La2AuI2 (R-3m, #166)
functional: ML-r2SCAN+rVV10
total magnetic moment per atom: 0.000 μB per atom

Ge14Te6O (R3m)
functional: ML-HSEsol
total magnetic moment per atom: 0.000 μB per atom

CsLaCu2OI4 (P2/m, #10)
functional: ML-r2SCAN
total magnetic moment per atom: 0.000 μB per atom

ZrCrAs (Pnma, #62)
functional: ML-r2SCAN
total magnetic moment per atom: 0.000 μB per atom

TmPa3O9 (Pnnm, #58)
functional: ML-r2SCAN+U
remark: 4f moments left out
total magnetic moment per atom: 0.000 μB per atom

Co3(BO3)2 (P21212)
functional: ML-r2SCAN+U
total magnetic moment per atom: 0.000 μB per atom

VHfAs4 (Cm, #8)
functional: ML-r2SCAN
total magnetic moment per atom: 0.000 μB per atom

Fr16Cu7Bi8RhF48 (Fm-3m, #225)
functional: ML-HSEsol
total magnetic moment per atom: 0.000 μB per atom

Dy5Ta3TiZn3W4 (C2, #5)
functional: ML-r2SCAN
remark: 4f moments left out
total magnetic moment per atom: 0.001 μB per atom

GdV (P21/c, #14)
functional: ML-r2SCAN
total magnetic moment per atom: 2.330 μB per atom

Cd3Cu2Si5As5P5 (I212121, #24)
functional: ML-HSE06
total magnetic moment per atom: 0.000 μB per atom

Rb4NiPdAs4 (C2/m, #12)
functional: ML-HSE06
total magnetic moment per atom: 0.000 μB per atom